Surrogate-model predictions

Q: What does ML-r2SCAN+rVV10 give for the interface between Os(0001) and Ga<sub>2</sub>O<sub>3</sub>(0001) (corundum type) (remark: this method failed a lab check: a work of adhesion's change between two substrates)?
A: The ideal work of separation is 1.36 J/m2.

Task: estimate the ML-r2SCAN+rVV10 result for I4/mmm Gd2BiO2(101) on Pnma Pt3Ge2(100).
Answer: ideal work of separation 1.93 J/m2

Q: What does ML-r2SCAN+rVV10 give for an Ir<sub>3</sub>Si<sub>4</sub>(100)/Cu<sub>2</sub>GeTe<sub>3</sub>(010) junction?
A: The ideal work of separation is 1.52 J/m2.

Task: estimate the ML-r2SCAN+rVV10 result for a Nb<sub>2</sub>Se(001)/SrAgP(10-12) junction (remark: this method failed a lab check: work of separation).
Answer: ideal work of separation 1.01 J/m2

Task: estimate the ML-r2SCAN+rVV10 result for Pm-3m KMgF3(100) on F-43m YNiSb(100).
Answer: ideal work of separation 0.65 J/m2

Q: What does ML-r2SCAN+rVV10 give for Pm-3n W(110) on Pm-3m ScAl3(111)?
A: The ideal work of separation is 3.99 J/m2.

Task: estimate the ML-r2SCAN+rVV10 result for I4/mcm TiSb2(101) on Pna21 CdP2(100) (remark: this method failed a lab check: work of separation).
Answer: ideal work of separation 0.91 J/m2

Task: estimate the ML-r2SCAN+rVV10 result for a TmAu(100)/Li<sub>2</sub>CeP<sub>2</sub>(0001) junction (remark: this method failed a lab check: work of separation).
Answer: ideal work of separation 1.6 J/m2